Properties predicted by machine learning for real and hypothetical materials (not simulated directly)

1. BiI10O30Rb4Tl (C2, #5): ML-HSE06 hybrid DFT estimated band gap Eg 3.65 eV